A H$_\text{i}$ center in Sr$_{2}$ZnPdO$_{5}$ (Cmc2$_{1}$, No. 36) was studied in ML-HSE06 (remark: further charges may be stable), where its charge-state transition level (+/0) referenced to the VBM equals 1.4 eV.
A V$_\text{S}$ center in Y$_{4}$Si$_{3}$S$_{12}$ (P2$_{1}$/c, No. 14) was studied in ML-r2SCAN with HSE06 band edges (remark: further charges may be stable), where its charge-state transition level (+/0) referenced to the VBM equals 1.8 eV.